crystal, space group, system, functional, remark, result
film of BeRu on a-Al₂O₃, -, -, ML-r²SCAN, a learned potential made the glass, unrelaxed W_sep 2.46 J/m2
RuSr₃KO₆, No. 167, -, ML-r²SCAN, -, electron effective mass m* 9.4 m₀
"YScO₃(001) with a SrTiO₃(100) overlayer, lattice match 4", -, -, ML-r2SCAN+rVV10 with HSE06 band edges, -, valence band step from the substrate to the film -0.17 eV
Ge₂ZnSnS₄, No. 82, -, ML-r²SCAN, -, αV/3 at 300 K 12.0 ×10⁻⁶ K⁻¹
"Fm-3m LiF(100) on I23 Bi12GeO20(100), fit 2", -, -, ML-r2SCAN+rVV10 with HSE06 band edges, -, valence band step from the substrate to the film -2.83 eV
Al₀.₃₁₂₅Ga₀.₆₈₇₅As₀.₈₇₅P₀.₁₂₅/Si₀.₇₈₁₂₅Ge₀.₂₁₈₇₅ heterojunction (substrate: Si₀.₆₈₇₅Ge₀.₃₁₂₅(001)), -, -, ML-HSE06 with spin–orbit coupling, this method failed a lab check, conduction band step from the first layer to the second layer -0.45 eV
Rb3Tl3Bi2Cl12, P42/m, -, ML-r2SCAN+rVV10, -, hole eff. mass 1.77 m₀
americium oxychloride, No. 129, Oᵢ, ML-HSE06, further charges may be stable, (0/−) defect level above the top of the valence band 1.65 eV
MoSe₂(0001) deposited on ZrMo₂(110), -, -, ML-r2SCAN+rVV10, this method failed a lab check, work of interfacial separation 1.68 J/m2
AlAs₀.₇₅P₀.₂₅/Ge heterojunction (substrate: InP(001)), -, -, ML-HSE06 with spin–orbit coupling, this method failed a lab check, conduction band step from the first layer to the second layer -0.21 eV
U₃MgRb₄O₁₂, No. 229, -, ML-r²SCAN, -, predicted VBM–CBM gap 2.22 eV
IrCo₄, No. 87, (231) face, ML-RPBE, -, E_ads of OH (RPBE) -0.10 eV
Cu₁₀In₃LaO₁₁, No. 2, -, ML-DD-r2SCANH, -, predicted VBM–CBM gap 1.79 eV
amorphous 48.6HfO₂·35.8ZrO₂·15.6Al₂O₃, -, -, ML-r2SCAN+rVV10, a learned potential made the glass, ρ 6.83 g/cm³
film of Pd(111) on YNiBi(110), -, -, ML-r2SCAN+rVV10 with HSE06 band edges, this method failed a lab check, barrier height ΦBn 0.16 eV
Mo₂MnLa₂, No. 47, -, ML-r²SCAN, -, E_f 0.20 eV per atom
Cs₂Np₃O₁₄Te₂, No. 2, -, ML-r²SCAN, -, hole eff. mass 19.2 m₀
SnCdCu₂Se₂Te₂, No. 5, Zr_Cu, "an ML model of the study of a defect (r2SCAN, against HSE06's band edges)", further charges may be stable, E_f(defect) at EF = (EV + EC)/2 for the most favorable chemical potentials 2.69 eV
CuZn₃Rh₄, No. 123, (001) face, ML-r²SCAN, -, work function Φ 4.45 eV
Co₃Fe₁₅AlLa₂Si₅, No. 38, -, ML-r²SCAN, -, modulus of rigidity (G) 63 GPa
RuNi₂Ca₂O₆, No. 30, "(010) face, from the bulk band edges", ML-r²SCAN, -, VBM depth below vacuum 4.46 eV
CaZn31O16S16, C2, at 300 K, ML-r²SCAN, -, lattice thermal conductivity κl in the absence of isotopic disorder 10.1 W/(m·K)
Ca₆Ge₂ON, No. 225, -, ML-r²SCAN, -, E_f -1.32 eV per atom
ordered Al₀.₅InGa₀.₅SnO₅, No. 121, -, ML-r2SCAN+rVV10, -, E_f -2.09 eV per atom